Estimates from a network trained on simulations (not calculations):

The (01-18) surface of LaMg3Cu8 in R3m was studied in ML-r2SCAN, where its work function equals 3.66 eV. Zr5Ge4 in Pnma was studied in ML-PBEsol, where its bulk modulus equals 135 GPa. Within ML-r2SCAN+rVV10 with HSE06 band edges, BiOBr monolayer on a Tl(0001) electrode (remark: this method failed a lab check) is found to have an electron barrier of -0.52 eV. Within ML-r2SCAN+rVV10, monolayer Bi2Se3 on WSi2(110) is found to have a unrelaxed work of separation of 1.46 J/m².